* junction between AlxGa1−xSb (x = 0.3125) and In0.9375Al0.0625As0.4375Sb0.5625, (001) orientation, at the in-plane lattice constant of InAs: ML-HSE06 + spin-orbit coupling estimated band gap of In0.9375Al0.0625As0.4375Sb0.5625 0.169 eV
* Pr2Y9Zr6Tl6In6 (#69): ML-r²SCAN Debye temperature 248 K
* Mg10Cd5Bi12Se3 (#74): ML-r²SCAN magnetic moment per atom 0.000 μB per atom
* Au8Be15Ga8BTe32 (#81): ML-HSEsol mean atomic volume 25.0 A^3/atom